Surrogate-model predictions

Task: estimate the ML-predicted r²SCAN result for vacancy-mediated oxygen diffusion on the silicon sublattice in 4H-SiC (charge state +1).
Answer: migration barrier 7.06 eV